Estimates, from a fitted model

For each compound: ML-estimated band gap [eV]; ML-estimated Debye temperature [K]
MgSc<sub>6</sub>Se<sub>14</sub>Si<sub>2</sub> | 1.61, 259
SmBe4P12 | 0.91, 520
CeV2GdO8 | 2.39, 384
P<sub>0.98</sub>Ge<sub>0.02</sub> | 1.02, 332
Cu<sub>7</sub>GeSe<sub>3.75</sub>Te<sub>1.25</sub>I | 1.23, 215
CdCsInSSe<sub>2</sub> | 2.49, 157
Na5MgCdGaSe6 | 2.65, 215
CsK<sub>2</sub>Sb<sub>0.97</sub>As<sub>0.03</sub> | 1.07, 150
Cs₂Ni₂PdI₁₀ | 0.91, 103
As<sub>4</sub>Ba<sub>2</sub>Cl<sub>2</sub>Mn<sub>3</sub>O<sub>16</sub> | 2.10, 332
rubidium praseodymium cadmium telluride RbPrCdTe<sub>3</sub> | 1.78, 142
BaZr<sub>0.01</sub>Ga<sub>1.99</sub>SiS<sub>6</sub> | 3.68, 285
BO<sub>2</sub>TeY | 2.80, 236
CsO<sub>12</sub>Ta<sub>3</sub>Te<sub>2</sub> | 3.88, 303
ZrSe<sub>1.85</sub>O<sub>0.15</sub> | 1.08, 222
B0.8Te0.2N | 3.21, 423
dysprosium gallium molybdenum sulfide Dy<sub>3</sub>GaMo<sub>4</sub>S<sub>11</sub> | 0.80, 312
zirconium tin oxide Zr<sub>0.1</sub>Sn<sub>0.9</sub>O<sub>2</sub> | 4.08, 549
KMg<sub>3</sub>Se<sub>11</sub>Yb<sub>5</sub> | 1.93, 207
samarium calcium cobalt oxide SmCaCoO<sub>4</sub> | 2.07, 462
tantalum platinum sulfide TaPt<sub>2</sub>S<sub>4</sub> | 0.90, 209
Ag<sub>2</sub>Cl<sub>2</sub>O<sub>6</sub>S<sub>2</sub>Zr | 3.42, 228
monoclinic BiIMgSe<sub>2</sub> (space group C2/m) | 1.31, 176
NaO<sub>5</sub>PTi | 3.49, 588